Surrogate-model predictions

{"formula": "α-Al2O3", "sg": "R-3c", "case": "first-neighbour pair formed by Ga occupying one O site and Sn occupying one Al site", "xc": "estimated HSE06", "remark": "shallow levels aren't counted", "location of ε(+2/+1) above the valence band edge [eV]": 2.99}
{"formula": "h-BN", "sg": "P63/mmc", "case": "nearest-neighbor pair of Ge at a B site and an As_B substitution", "xc": "surrogate HSE06", "remark": "shallow levels aren't counted", "ε(0/-1) − E_V [eV]": 3.63}
{"formula": "Y2O3", "sg": "Ia-3", "case": "F migration by the interstitial mechanism, bixbyite, charge +1", "xc": "estimated HSE06", "energy barrier for diffusion (excluding formation) [eV]": 2.54}
{"formula": "monoclinic HfO2", "sg": "P21/c", "case": "Li on Hf's site next to Mg on Hf's site", "xc": "ML-estimated HSE06", "remark": "shallow levels aren't counted", "(0/-1) level measured from the valence band maximum [eV]": 1.05}